ML estimates for possibly hypothetical materials (not calculations)

Q: What does ML-r2SCAN+rVV10 give for a (10-14)-oriented SrMgSi2O6 surface [R-3, no. 148]?
A: The valence band maximum below the vacuum level is 6.63 eV.

Q: What does ML-r2SCAN give for a (001)-oriented AsH surface [C2/m, no. 12]?
A: The valence band maximum below the vacuum level is 4.86 eV.

Q: What does ML-r2SCAN give for a (101)-oriented ZrHfSrPoS6 surface [C2/c, no. 15]?
A: The valence band maximum below the vacuum level is 5.54 eV.

Q: What does ML-r2SCAN+rVV10 give for the (001) surface of Sc2Sb2Te3Se3 [P212121]?
A: The valence band maximum below the vacuum level is 5.47 eV.

Task: estimate the ML-r2SCAN result for the (100) surface of Na2BeTiS4 [I-4].
Answer: valence band maximum below the vacuum level 6.42 eV

Q: What does ML-r2SCAN+rVV10 give for the (30-1) face of cesium tin telluride Cs2SnTe3 [C2, no. 5]?
A: The valence band maximum below the vacuum level is 4.40 eV.

Task: estimate the ML-r2SCAN result for the (011) surface of CsTlSO4 [Cmcm].
Answer: valence band maximum below the vacuum level 5.61 eV

Task: estimate the ML-r2SCAN+rVV10 result for a (100)-oriented C8H16MnN8O6 surface [P21/c, no. 14].
Answer: valence band maximum below the vacuum level 4.39 eV

Task: estimate the ML-r2SCAN result for the (001) face of mercury zinc palladium sulfide HgZn2PdS4 [P2/m, no. 10].
Answer: valence band maximum below the vacuum level 5.38 eV

Q: What does ML-r2SCAN+rVV10 give for a (100)-oriented YSI surface [P213, no. 198]?
A: The valence band maximum below the vacuum level is 6.35 eV.

Task: estimate the ML-r2SCAN+rVV10 result for a (001)-oriented LaSbBr6 surface [C2, no. 5].
Answer: valence band maximum below the vacuum level 7.09 eV

Q: What does ML-r2SCAN give for the (110) surface of CsGe [P-43n]?
A: The valence band maximum below the vacuum level is 2.12 eV.

Task: estimate the ML-r2SCAN+rVV10 result for a (10-1)-oriented Na4P2Se6 surface [P21/c, no. 14].
Answer: valence band maximum below the vacuum level 5.14 eV

Task: estimate the ML-r2SCAN result for a (01-12)-oriented CePoO4 surface [R-3m, no. 166].
Answer: valence band maximum below the vacuum level 6.04 eV

Task: estimate the ML-r2SCAN+rVV10 result for the (0001) surface of MnMo2O8 [P-3].
Answer: valence band maximum below the vacuum level 9.08 eV

Q: What does ML-r2SCAN give for the (001) surface of Sr3ZrSe5 [Fmmm]?
A: The valence band maximum below the vacuum level is 4.94 eV.

Task: estimate the ML-r2SCAN result for a (100)-oriented In2Sn3O8 surface [P21/m, no. 11].
Answer: valence band maximum below the vacuum level 5.48 eV

Q: What does ML-r2SCAN give for a (1-11)-oriented ordered Cs1.5K0.5Zn3S4 surface [P1, no. 1]?
A: The valence band maximum below the vacuum level is 4.65 eV.

Task: estimate the ML-r2SCAN result for a (10-14)-oriented Co2Si3Se3 surface [R-3, no. 148].
Answer: valence band maximum below the vacuum level 5.09 eV

Q: What does ML-r2SCAN+rVV10 give for the (101) face of francium potassium lithium hydride Fr3K3LiH7 [P21, no. 4]?
A: The valence band maximum below the vacuum level is 3.32 eV.

Q: What does ML-r2SCAN give for a (10-17)-oriented ordered Ge0.5Si0.5 surface [R-3m, no. 166]?
A: The valence band maximum below the vacuum level is 4.90 eV.

Q: What does ML-r2SCAN give for the (100) surface of Sr2InAlO5 [Pnma]?
A: The valence band maximum below the vacuum level is 5.56 eV.

Q: What does ML-r2SCAN give for the (100) face of gallium zirconium oxide GaZrO4 [P1, no. 1]?
A: The valence band maximum below the vacuum level is 6.74 eV.

Q: What does ML-r2SCAN give for a (11-20)-oriented InCdPS surface [R3m, no. 160]?
A: The valence band maximum below the vacuum level is 5.74 eV.

Q: What does ML-r2SCAN give for a (010)-oriented Cd2SiO4 surface [Pbam, no. 55]?
A: The valence band maximum below the vacuum level is 5.75 eV.

Q: What does ML-r2SCAN+rVV10 give for a (100)-oriented Ta2Ti3Sr2K2Fr2O14F2 surface [Fmm2, no. 42]?
A: The valence band maximum below the vacuum level is 2.98 eV.

Q: What does ML-r2SCAN give for the (021) face of barium strontium iron oxide BaSrFe4O7 [Cc, no. 9]?
A: The valence band maximum below the vacuum level is 3.37 eV.

Task: estimate the ML-r2SCAN+U+rVV10 result for a (21-1)-oriented STeO6 surface [P-1, no. 2].
Answer: valence band maximum below the vacuum level 8.68 eV

Q: What does ML-r2SCAN+rVV10 give for the (001) face of bismuth oxide Bi2O3 [P-421c, no. 114]?
A: The valence band maximum below the vacuum level is 5.31 eV.

Q: What does ML-r2SCAN+D4 give for a (11-22)-oriented Y2RbAsS2 surface [P-3m1, no. 164]?
A: The valence band maximum below the vacuum level is 3.84 eV.

Task: estimate the ML-r2SCAN result for the (101) face of rubidium lead zinc fluoride Rb3PbZn2F9 [Pmn21, no. 31].
Answer: valence band maximum below the vacuum level 6.03 eV

Task: estimate the ML-r2SCAN+rVV10 result for a (001)-oriented Se8P surface [P2/c, no. 13].
Answer: valence band maximum below the vacuum level 5.37 eV